Learned estimates of DFT results for materials that may not exist (not first-principles results):

formula; symmetry; functional; polaron binding energy for holes [meV]
Cu(NO3)2; Pmn21; ML-r2SCAN meta-GGA; 234